# Predictions of a model fitted to DFT for known or invented materials (not calculations)

Crystal & Symmetry & Case & Theory & Formation energy of a close antisite pair [eV] \\
\hline
YGe$_6$Te$_8$ & R$\bar{3}$ & Te–Y exchange defect, charge: 0 & ML-r2SCAN+rVV10 & 1.51 \\
BiY$_3$S$_6$ & P2$_1$/m & Bi–Y exchange defect, charge: 0 & ML-r2SCAN & 0.48 \\
NiGe3S6 & P-31c & Ni and Ge on each other's sites, charge: 0 & ML-r2SCAN & 1.63 \\
CaMgGeO4 & R3 & Ca and Mg on each other's sites, charge: 0 & ML-r2SCAN & 1.31 \\
La$_3$ThBi$_3$ & R3c & La–Bi exchange defect, charge: 0 & ML-r2SCAN & 2.83 \\
ScAsSe & Pnma & As–Sc exchange defect, charge: 0 & ML-r2SCAN & 3.30 \\
ZnAlSiN$_3$ & Cc & Al–Zn exchange defect, charge: 0 & ML-r2SCAN & 0.45 \\
MgZnO$_2$ & Pna2$_1$ & Mg–Zn exchange defect, charge: 0 & ML-r2SCAN & 0.13 \\